Rough figures, taken from calculations and perturbed at random

monoclinic HfO2 (space group P2_1/c, no. 14), tantalum on the hafnium site neighboring a nitrogen interstitial by approximate HSE (remark: Ta_Hf–N_i(-2) can rearrange into a lower defect; Ta_Hf–N_i can rearrange into a lower defect; N_i(-3) can rearrange into a lower defect; the host may rearrange around N_i(-3); N_i can rearrange into a lower defect) -> binding energy (positive if they attract) (Ta_Hf(+1) + N_i(-3) → Ta_Hf–N_i(-2)) 0.9 eV